Q: What does ML-r²SCAN give for Mg and Rh on each other's sites in Sr2MgRh (space group Cm) (charge: 0)?
A: The ΔE for site exchange of a nearby atom pair is 1.02 eV.